Estimated by a model fitted to DFT

Calculations on a complex of a substitutional sodium impurity at the gallium site and a substitutional niobium impurity at the gallium site in GaN with ML-HSE06 hybrid DFT (remark: shallow levels aren't counted) yield a (+/0) charge transition level above the VBM of 0.39 eV.